Estimated by a model fitted to DFT

formula, theory, remark, work of separation [J m⁻²]
Co(0001) bonded to Mo-terminated MoB₂(0001) (rhombohedral MoB₂ structure), ML-predicted r2SCAN+rVV10, "this method has passed no lab check, and failed one on pairs that react", 4.9
BeS(111)A (F4̄3m)/Rb₂TeCl₆(111) (Fm3̄m), ML-predicted r2SCAN+rVV10, -, 0.47
Pb₂ZrTiO₆(100) (I4mm) [perovskite (110)]/XeF₄(102̄) (P2₁/c), ML-predicted r2SCAN+rVV10, -, 2.18
Nb(111) (Im3̄m)/InS(101) (Pnnm), ML-predicted r2SCAN+rVV10, this method failed a lab check: work of separation, 3.09
LiPd(101̄1) (P6̄m2)/RuAl(100) (Pm3̄m), ML-predicted r2SCAN+rVV10, -, 3.26
P63/m Si3N4(10-10) on P42/mnm MgF2(100), ML-predicted r2SCAN+rVV10, -, 0.9
MgCu₂(110) (Fd3̄m)/Ag(111) (Fm3̄m), ML-predicted r2SCAN+rVV10, -, 2.28
AuSn₄(001) (Ccce)/IrO₂(100) (P4₂/mnm), ML-predicted r2SCAN+rVV10, -, 2
BaH₂(100) (Pnma)/KZnF₃(100) (Pm3̄m), ML-predicted r2SCAN+rVV10, -, 1.65
PrCd(111) (Pm3̄m)/Ti₂AlN(0001) (P6₃/mmc), ML-predicted r2SCAN+rVV10, -, 2.71
Mo(110) bonded to InTaO₄(010) (wolframite structure), ML-predicted r2SCAN+rVV10, this method failed a lab check: a work of adhesion's change between two substrates, 2.37
MgGeAs₂(001) (I4̄2d)/HfZrO₄(001) (P1̄) [baddeleyite (001)], ML-predicted r2SCAN+rVV10, -, 1.24
Mg(101̄0) (P6₃/mmc)/MgCu₂(110) (Fd3̄m), ML-predicted r2SCAN+rVV10, -, 2.14
K(111) (Im3̄m)/Sr₂NBr(0001) (R3̄m), ML-predicted r2SCAN+rVV10, this method failed a lab check: work of separation, 0.43
La(001) bonded to MgTiO₃(0001) (ilmenite structure), ML-predicted r2SCAN+rVV10, this method failed a lab check: a work of adhesion's change between two substrates, 1.41
NbAu₂(101̄0) (P6/mmm)/HoMg(100) (Pm3̄m), ML-predicted r2SCAN+rVV10, -, 3.75